Estimates, from a fitted model

Properties of Ce$_{28}$In$_{11}$ [Imm2, no. 44]
ML-estimated melting temperature T_m: 1168 K

Properties of K2FeAgBrF9
ML-estimated melting temperature T_m: 679 K

Properties of Na$_3$CdCl$_5$
ML-estimated melting temperature T_m: 626 K

Properties of Sn0.98Ti0.02
ML-estimated melting temperature T_m: 509 K